Output of a DFT surrogate for possibly hypothetical materials

Formula	Symmetry	System	Functional	VBM depth below vacuum [eV]
monoclinic Ni₂Mn₃O₈	C2/m, no. 12	(31-1) facet, from the bulk band edges	ML-r2SCAN+U	7.0
cubic Li₃Bi	Fm-3m, no. 225	(110) facet, from the bulk band edges	ML-HSE06 hybrid DFT	3.9
CaPbS2	I41/amd	(100) surface, from the bulk band edges	ML-r2SCAN meta-GGA	4.4
monoclinic YSiP₃	P2₁/c, no. 14	(001) facet, from the bulk band edges	ML-HSE06 hybrid DFT	5.4
monoclinic CoAl₄Ga₂O₁₀	P2₁/c, no. 14	(100) facet, from the bulk band edges	ML-HSE06 hybrid DFT	6.6
trigonal CuSc₃O₅	P3m1, no. 156	(0001) facet, from the bulk band edges	ML-r2SCAN+U	5.0
monoclinic In₂CrTiF₈	C2/c, no. 15	(11-2) facet, from the bulk band edges	ML-HSE06 hybrid DFT	5.6
rhombohedral NiTiO₃	R-3, no. 148	(10-10) facet, from the bulk band edges	ML-HSE06 hybrid DFT	7.3
monoclinic Rb₂ZnSi₂F₁₂·6H₂O	P2₁/c, no. 14	(010) facet, from the bulk band edges	ML-r2SCAN+U	7.9
monoclinic Bi₂S₃	P2₁/m, no. 11	(012) facet, from the bulk band edges	ML-r2SCAN+rVV10	5.8
K2PdTe8O26	P-1	(-111) surface, from the bulk band edges	ML-HSE06 hybrid DFT	8.3
orthorhombic BaAgScS₃	Cmcm, no. 63	(010) facet, from the bulk band edges	ML-r2SCAN meta-GGA	2.7